# Values estimated by a neural network (not calculations)

With ML-hybrid DFT (HSE06), we obtain for BaLa$_6$O$_4$(PO$_4$)$_4$ (#2) a net magnetization of 0.000 Bohr magnetons per atom.